Neural-network predictions for real and hypothetical materials

At the ML-r2SCAN with hybrid band edges level, a-CaTiO3 on Si (remark: a learned potential made the glass; this method failed a lab check) shows a conduction band offset of CaTiO3 with respect to Si of 0.93 eV.
At the ML-r2SCANh level, Ti2Tl2O7 in P2_1 shows a high-frequency dielectric constant of 6.00.
According to ML-r2SCAN+U, CrTiV2O6 in R3 has a CBM effective mass of 9.0 m_e.
According to ML-HSE, AlGaS3 in Pnnm has an estimated bandgap energy of 3.42 eV.
At the ML-r²SCAN level, Sc4Ir7Ni6 in Im-3m shows a ρ(300 K) of 43.5 uOhm cm.
At the ML-r2SCAN+rVV10 with HSE06 band edges level, Ga(010) on Na2O(110) (antifluorite structure) shows a Schottky barrier height for electrons of 0.41 eV.
At the ML-r²SCAN level, Fe53P in R32 shows an intraband plasma frequency of 3.83 eV.
According to ML-r2SCAN+rVV10, the Ta2O5(110)/KCl(100) interface (remark: this method failed a lab check) has a separation work of 0.63 J/m².
According to ML-r²SCAN, Mo18Bi3As8S32 in P2_1 has an estimated bandgap energy of 0.00 eV.
According to ML-r²SCAN, ZnY4LiC2 in I4/mcm has a shear modulus G of 35.5 GPa.
At the ML-r2SCAN with HSE06 band edges level, an In vacancy defect (VIn) in In6Al2GeN9 in P2_1/c (optimal growth conditions for forming the defect) (remark: further charges may be stable) shows a defect formation energy E^f for a mid-gap Fermi level of 3.12 eV.
According to ML-r²SCAN, Hf6TlZn6BiF42 in P-1 has a high-frequency dielectric constant of 2.38.